Predictions of a model fitted to DFT:

crystal & space group & system & functional & result \\
\hline
BaIn$_{2}$Te$_{4}$ & No. 87 & - & ML-r2SCAN+rVV10 shifted to the HSE06 gap & index of refraction along c at a wavelength of 589 nm 3.40 \\
AgCuHgGeS$_{4}$ & No. 82 & at 300 K & ML-r2SCAN meta-GGA & median v$_{g}$ of heat-carrying phonons 1.57 km/s \\
Rb$_{2}$Mn$_{2}$Cl$_{3}$F$_{3}$ & No. 194 & - & ML-r2SCAN meta-GGA & m$_{h}$* along c 12.8 m₀ \\
Na3Cu2Sn7 & Cmmm & - & ML-r2SCAN meta-GGA & formation energy with SOC -0.06 eV per atom \\
Y2Zn8Co5Bi6Au3 & I-4 & - & ML-r2SCAN meta-GGA & saturation magnetic polarisation J$_{s}$ 0.009 T \\
CsNa(NH$_{2}$)$_{2}$ & No. 62 & - & ML-r2SCAN+rVV10 & m$_{e}$*[001] 0.43 m₀ \\
In$_{2}$ScAlSiTe$_{4}$ & No. 1 & - & ML-r2SCAN meta-GGA & ρ 4.90 g/cc \\
Ag$_{5}$Sn$_{3}$Se & No. 79 & - & ML-r2SCAN meta-GGA & real part of the dielectric function at 633 nm -7.3 \\
Ca$_{4}$SiN$_{4}$ & No. 6 & - & ML-r2SCAN+rVV10 & ρ 3.01 g/cc \\
ScCd$_{2}$ & No. 191 & - & ML-r2SCAN meta-GGA & ρ 6.89 g/cc \\
(10$\bar{1}$0) CrTe surface & No. 194 & - & ML-r2SCAN meta-GGA & mean in-plane tensile surface stress 1.33 N/m \\
Cs$_{3}$Li$_{3}$CdF$_{8}$ & No. 166 & - & ML-r2SCAN meta-GGA & vibrational free energy at 600 K -136 meV per atom \\